Learned estimates of DFT results for real and hypothetical materials (not simulated directly):

We ran ML-r2SCAN+rVV10 and r2SCAN on RbSCl3 in Pna21 and found that its polaron binding energy for electrons is 106 meV.

When ZnCrO₄ in P6₃/mmc, #194 (temp. 300 K) is calculated with ML-r2SCAN meta-GGA, the CV per unit volume is 2.35 MJ/(m³ K).